Compound	Space group	Theory	Refractive index at 589 nm (along c)
CrIn2NiF6	Cmme, #67	ML-r²SCAN+U shifted to the HSE06 gap	2.0
AgBaTeF	P4/nmm, #129	ML-r²SCAN+rVV10 shifted to the HSE06 gap	2.6